crystal; symmetry; system; theory; remark; result
orthorhombic Au9Pd3TlSr12Ba3; Pmmn, No. 59; -; ML-r2SCAN, quasi-harmonic to first order; -; αV/3 at 300 K (r2SCAN) 17.5 ×10⁻⁶ K⁻¹
triclinic Mo8NiCa7O32; P1, No. 1; neutral O vacancy (V_O), under oxygen-rich conditions; ML-r2SCAN; -; ΔEf 4.21 eV
calcium manganite (010)/rhombohedral indium monoselenide (0001) stack; -; -; ML-r2SCAN+rVV10; this method failed a lab check; work of separation W_sep 0.41 J m-2
non-crystalline 68.4SrO-20.4B2O3-11.2P2O5 (mol%); -; -; ML-r2SCAN; a learned potential made the glass; static k value 9.2
non-crystalline Y0.79Hf0.21O0.819N0.524; -; -; ML-r2SCAN with HSE06's shift; "a learned potential made the glass; this method failed a lab check"; predicted Tauc gap 3.27 eV
orthorhombic Be2As2O7; Pnma, No. 62; -; ML-r2SCAN; without LO-TO splitting; highest Γ-point phonon frequency 1098 cm^-1
hexagonal TaSi2; P6_222, No. 180; Si vacancy migration, path: the easiest; ML-r2SCAN on a learned potential's paths; -; barrier height for migration 0.46 eV
amorphous P2Ti2O9 in contact with gallium nitride; -; -; ML-r2SCAN with hybrid band edges; "a learned potential made the glass; this method failed a lab check"; electron tunneling barrier 1.51 eV
non-crystalline 24.7Ta2O5-34.2TiO2-28.8HfO2-12.3La2O3 (mol%); -; -; ML-r2SCAN+rVV10; a learned potential made the glass; energy of formation ΔEf -3.39 eV per atom
zinc(0001)–1L-PtSe2 interface; -; -; ML-r2SCAN+rVV10 with HSE06 band edges; this method failed a lab check; Schottky barrier height for electrons 0.61 eV
NaCrSnO4; Pmc21; (130) surface; ML-r2SCAN; -; E_vac − E_VBM 4.38 eV
tetragonal LuRbO4; P4/nbm, No. 125; -; ML-r2SCAN+rVV10; -; effective mass of holes 1.82 m_0
Ba6In2Fe4O15; P2/c; -; ML-DD-RSH-CAM with spin-orbit coupling; -; predicted band gap 4.73 eV
(01-1)-oriented triclinic Tl2Si2O7 surface; P-1, No. 2; from the bulk band edges; ML-r2SCAN; -; E_vac − E_VBM 7.54 eV
(105)-oriented orthorhombic Ni6Mg6Sr surface; Immm, No. 71; -; ML-RPBE; -; energy of adsorption of CO (GGA-RPBE) -1.85 eV
non-crystalline 94.2HfO2-2.6Ga2O3-3.2Nb2O5 (mol%); -; -; ML-r2SCAN+rVV10; a learned potential made the glass; energy of formation ΔEf -3.61 eV per atom